ML estimates for materials that may not exist (not first-principles results).

According to ML-r2SCAN+rVV10, trigonal Ta2CTeSe [P3m1] has a shear modulus of 48.1 GPa.
At the ML-DFT-r2SCAN level, orthorhombic ScGeSi [Cmcm] shows a shear modulus of 67 GPa.